Calculated results with some random noise added

| formula | symmetry | system | functional | ε(+1/-1) − E_V [eV] |
|---|---|---|---|---|
| o-HfO2 | Pca21 | 1NN complex of Si substituting for Hf with the F-on-O substitution | approximate HSE06 | 5.27 |